formula  symmetry  method  remark  result
intermetallic In2VFe3  P6_3/mmc, hexagonal  ML-r²SCAN  -  reflectance at the dip minimum 50 %
Ti2CuAgSO8  I-4  ML-r²SCAN  -  C44 23 GPa
K2CdF4  I4/mmm  ML-r²SCAN+rVV10 and r²SCAN  -  electron polaron effective mass 2.0 mₑ
LaSc4Zn5  P4/mmm  ML-r²SCAN  -  R(650 nm) 53 %
La3Mg4Sn10Pd3Rh3  Cm  ML-r²SCAN  -  unscreened plasma energy of the conduction electrons 3.3 eV
intermetallic Pd3V4  R-3m, rhombohedral  ML-r²SCAN+rVV10  -  magnetic moment per atom 0.00 μB per atom
K(TeF5)2(HF2)  I4/mcm, tetragonal  ML-r²SCAN  -  cohesive energy 3.3 eV atom⁻¹
indium nickel telluride InNiTe3  P-31m, trigonal  ML-r²SCAN+rVV10  probably metallic, and in good metals electrons carry most of the heat  glass limit of κ_lat 0.40 W/mK